Calculated results with some random noise added

compound  system  theory  0/-1 ionization level above the VBM [eV]
baddeleyite-type HfO2  complex of substitutional F on the O sublattice and N in place of one O atom  approximate HSE06  5.87